| Compound | Space group | System | Theory | Remark | (+1/0) CTL above the VBM [eV] |
|---|---|---|---|---|---|
| triclinic Ag2VO2(AsO4) | P-1 | Eu(Ag) | ML-r²SCAN with HSE06 band edges | further charges may be stable | 2.57 |
| rhombohedral ordered InAs0.5P0.5 | R3m | H(i) | ML-HSE | further charges may be stable | 0.84 |
| Ag2CdSnSe3S | Cm | interstitial H | ML-HSE | further charges may be stable | 0.83 |
| Cd3Se2S | Cmc21 | interstitial Se | ML-HSE | further charges may be stable | 0.45 |
| monoclinic magnesium cadmium sulfide (Mg5CdS6) | C2/m | Al(Mg) | ML-r²SCAN with HSE06 band edges | further charges may be stable | 3.01 |
| Cd3Ge3Te5Se12S | Cc | S on Cd's site | ML-DD-RSH-CAM | further charges may be stable | 0.44 |
| monoclinic PtN2Te2 | C2/m | V(N) | ML-HSE | further charges may be stable | 0.20 |
| LiSr2ReN4 | P21/m | Sr on Li's site | ML-HSE | further charges may be stable | 2.86 |
| Dy2MgHfO6 | P21/c | Dy on Mg's site | ML-r²SCAN with HSE06 band edges | further charges may be stable; 4f levels left out | 5.75 |
| hexagonal yttrium magnesium gold oxide (YMgAuO3) | P63mc | V(O) | ML-DD-RSH-CAM | further charges may be stable | 1.74 |
| tetragonal barium erbium oxide (Ba3Er2O6) | I4/mmm | La(Ba) | ML-DD-RSH-CAM | further charges may be stable; 4f levels left out | 4.97 |
| monoclinic ordered Si0.125Sn0.875SO5 | C2/c | Cl(O) | ML-DD-RSH-CAM | further charges may be stable | 5.59 |
| SnHPO4 | P21/c | Te on O's site | ML-r²SCAN+rVV10 with HSE06 band edges | further charges may be stable | 1.02 |
| SrLaMgTaO6 | Pc | Zn on Sr's site | ML-r²SCAN with HSE06 band edges | further charges may be stable | 1.04 |
| monoclinic Sr3AsP | P21/c | V(As) | ML-r²SCAN with HSE06 band edges | further charges may be stable | 1.53 |
| orthorhombic strontium fluoride (SrF2) | Pnma | V(F) | ML-HSE | further charges may be stable | 7.40 |